A fitted model's guesses (not calculations).

- Ca₃Se₄Y [R3̄m, rhombohedral]: ML-DD-r2SCANH with spin-orbit coupling estimated bandgap 0.9 eV
- Y6W3I13F3 [P21]: ML-hybrid DFT (HSE06) estimated bandgap 1.4 eV
- Br₈CsGa₂K [P1̄, triclinic]: ML-hybrid DFT (HSE06) estimated bandgap 4.8 eV
- BaF₆Ti [P4₂/mcm, tetragonal]: ML-hybrid DFT (HSE06) estimated bandgap 6.8 eV
- Gd4N2S3 [C2/m]: ML-hybrid DFT (HSE06) estimated bandgap 2.4 eV
- As₂CuGa₃Te₂ [P4̄m2, tetragonal]: ML-G0W0 with spin-orbit coupling estimated bandgap 0.7 eV
- CoFe₃Ir₂ [P3̄m1, trigonal]: ML-hybrid DFT (HSE06) estimated bandgap 0.0 eV
- Cs₃I₉Sb₂ [P3̄m1, trigonal]: ML-hybrid DFT (HSE06) estimated bandgap 1.9 eV
- CaLa₂ScSe₄ [Pmmm, orthorhombic]: ML-hybrid DFT (HSE06) estimated bandgap 0.0 eV
- ordered BaSe₀.₈S₀.₂ [I4̄, tetragonal]: ML-GW (G0W0@HSE06) estimated bandgap 4.0 eV
- O₂₀Pt₈SeTe₃ [P1̄, triclinic]: ML-hybrid DFT (HSE06) estimated bandgap 1.3 eV
- AuF₆HfIn [P31m, trigonal]: ML-hybrid DFT (HSE06) estimated bandgap 2.0 eV